formula & space group & method & predicted VBM–CBM gap [eV] \\
\hline
cubic Ce$_4$Te$_3$ & I$\bar{4}$3d, No. 220 & ML-r²SCAN+rVV10 & 0.0 \\